Properties predicted by machine learning (not calculations):

With ML-DFT-r2SCAN, we obtain for Ti2NbO5 (space group C2/m) a static dielectric constant of 25.1.
Calculations on amorphous Hf44Al41Pd15 oxide with ML-DFT-r2SCAN (remark: a learned potential made the glass) yield a static dielectric constant of 14.8.
With ML-r2SCAN+rVV10, we obtain for the V_Se[0] defect in Rb2AgTaSe4 (space group Fddd) (Se-rich) a formation energy of 3.13 eV.
Calculations on Fr3Ag2F6 (space group I4/mmm) with ML-DFT-r2SCAN yield a plasma frequency of 1.70 eV.
Calculations on the N_S defect in Ba2P2S6 (space group P2_1/c) with ML-r2SCAN+rVV10 with HSE06 band edges (remark: further charges may be stable) yield a transition level above valence band (0/-1) of 1.33 eV.
Calculations on non-crystalline aluminum hafnium phosphorus oxide (Al0.39Hf0.34P0.27O1.94) with ML-DFT-r2SCAN (remark: a learned potential made the glass) yield a static dielectric constant of 9.1.
With ML-DFT-r2SCAN, we obtain for Hf3Ge2SiO12 (space group C2/c) a hole mass of 4.1 m_e.
Calculations on the rhombohedral GeSb2Te4(0001)/monoclinic LuTaO4(010) interface with ML-r2SCAN+rVV10 with HSE06 band edges yield a valence offset (film less substrate) of 3.99 eV.
With ML-DFT-r2SCAN, we obtain for non-crystalline silicon yttrium aluminum lanthanum oxide (Si0.64Y0.23Al0.06La0.07O1.82) (remark: a learned potential made the glass) a static dielectric constant of 8.3.
Calculations on the Mg_In defect in In2O3 (space group Ia-3) with ML-r2SCAN with HSE06 band edges (remark: further charges may be stable) yield a transition level above valence band (0/-1) of 0.95 eV.
Calculations on Al3Be in contact with HfSiO4 with ML-DFT-r2SCAN (remark: a learned potential made the glass) yield a unrelaxed work of separation of 1.43 J/m².
Calculations on the O_i defect in LaGaWO6 (space group Pna2_1) (in the growth that favours it most) with ML-r2SCAN with HSE06 band edges (remark: further charges may be stable) yield a formation energy with Fermi level in mid gap of 2.92 eV.